## LiMnO(PO$_4$) (No. 2)
ML-r2SCAN+U results
c$_v$ at 298 K: 0.75 J g⁻¹ K⁻¹

## Bi$_4$O$_3$Se$_3$ (No. 8)
ML-r2SCAN shifted to the HSE06 gap+SOC results
refractive index along the c axis at 589 nm: 4.1